Surrogate-model predictions

Task: estimate the ML-r2SCAN+rVV10 result for Nb4O5(100) [P42/nmc] on top of MnAl(001) [P4/mmm].
Answer: work of separation (WoS) 3.3 J m-2

Q: What does ML-r2SCAN+rVV10 give for Im-3m V(110) on Pnma Pt3Ge2(001)?
A: The work of separation (WoS) is 3.8 J m-2.

Q: What does ML-r2SCAN+rVV10 give for PaN(100) [Fm-3m] on top of TaAs2(10-1) [C2/m]?
A: The work of separation (WoS) is 2.1 J m-2.

Q: What does ML-r2SCAN+rVV10 give for ZnSb(010) [Pbca] on top of Sr2TiO4(001) [I4/mmm]?
A: The work of separation (WoS) is 0.4 J m-2.

Task: estimate the ML-r2SCAN+rVV10 result for Pt2Si(101) [I4/mmm] on top of Al2O3(01-12) [R-3c] (remark: this method failed a lab check: work of separation).
Answer: work of separation (WoS) 1.1 J m-2

Task: estimate the ML-r2SCAN+rVV10 result for Co(0001) on Pb-ended PbTiO3(100) (tetragonal perovskite structure) (remark: this method failed a lab check: a work of adhesion's change between two substrates).
Answer: interfacial cleavage energy 1 J m-2

Q: What does ML-r2SCAN+rVV10 give for ScAl3(110) [Pm-3m] on top of LiAlSi(110) [F-43m] (remark: this method failed a lab check: work of separation)?
A: The work of separation (WoS) is 2 J m-2.

Task: estimate the ML-r2SCAN+rVV10 result for PtGe2(010) [Pnnm] on top of LaZn(110) [Pm-3m].
Answer: work of separation (WoS) 2.4 J m-2